Estimated by a model fitted to DFT

With ML-r²SCAN+rVV10, we obtain for P63/mmc Cd(10-10) on P-1 CaGe2O5(10-1) (remark: this method failed a lab check: work of separation) a work of separation of 0.94 J m-2.
With ML-r²SCAN+rVV10, we obtain for Pm-3m LaCd(111) on P63/mmc Ru(10-11) a work of separation of 3.39 J m-2.